Task: estimate the ML-r2SCAN with HSE06 band edges result for TaSi<sub>2</sub> on top of β-Ga<sub>2</sub>O<sub>3</sub>(-201) (remark: this method failed a lab check).
Answer: E<sub>c</sub> − E<sub>F</sub> at the interface -0.01 eV